Calculated results with some random noise added

β-trisilicon tetranitride, aluminum substitutional on silicon adjacent to a magnesium substitutional on silicon | approximate HSE06 | (−/2−) CTL above the VBM 1.74 eV
ferroelectric orthorhombic hafnium(IV) oxide, aluminum substitutional on hafnium adjacent to a zirconium substitutional on hafnium | approximate HSE06 | (0/−) CTL above the VBM 1.08 eV
hexagonal lanthanum sesquioxide, fluorine substitutional on oxygen adjacent to a hafnium substitutional on lanthanum | approximate HSE06 (remark: a level of F_O(0) may be missing) | association energy (positive means attraction) for F$_\text{O}^{0}$ + Hf$_\text{La}^{-}$ ⇌ (F$_\text{O}$–Hf$_\text{La}$)$^{-}$ 0.6 eV
monoclinic zirconium(IV) oxide, germanium substitutional on zirconium adjacent to a native oxygen interstitial | approximate HSE06 | association energy (positive means attraction) for Ge$_\text{Zr}^{0}$ + O$_\text{i}^{0}$ ⇌ (Ge$_\text{Zr}$–O$_\text{i}$)$^{0}$ 0.38 eV
C [Fd-3m], As on C's site next to interstitial C | approximate HSE06 | (2+/+) CTL above the VBM -0.03 eV
wurtzite aluminium nitride [P6$_3$mc], oxygen substitutional on nitrogen adjacent to a native nitrogen interstitial | approximate HSE06 | association energy (positive means attraction) for neutral pair from neutral constituents 3.46 eV
3C-carborundum, carbon antisite on the silicon site adjacent to a silicon vacancy | approximate HSE06 (remark: C_Si–v_Si can rearrange into a lower defect; v_Si can rearrange into a lower defect) | association energy (positive means attraction) for C$_\text{Si}^{0}$ + V$_\text{Si}^{-}$ ⇌ (C$_\text{Si}$–V$_\text{Si}$)$^{-}$ 0.1 eV
hafnium(IV) silicate [I4$_1$/amd], fluorine substitutional on oxygen adjacent to a silicon antisite on the hafnium site | approximate HSE06 | association energy (positive means attraction) for neutral pair from neutral constituents 2.11 eV